Machine-learning estimates, not calculations

- 4H-SiC, B–Fe defect pair (B(C)–Fe(C)): surrogate HSE06 binding energy (positive if they attract) (B_C(-1) + Fe_C(+2) → B_C–Fe_C(+1)) 1.34 eV
- monoclinic ordered Hf0.5Zr0.5O2 in Pc, No. 7, Cu–Fe defect pair (Cu(Hf)–Fe(i)), compositionally ordered alloy: surrogate HSE06 (remark: shallow levels aren't counted) transition level above valence band (-1/-2) 3.24 eV
- diamond-cubic Si in Fd-3m, No. 227, diffusion of Si-site B via Si vacancies, q=-2: ML-r2SCAN migration barrier 2.2 eV
- alpha-Al2O3 in R-3c, F on O's site next to interstitial Mn: ML-HSE06 (remark: shallow levels aren't counted) transition level above valence band (+1/0) 6.32 eV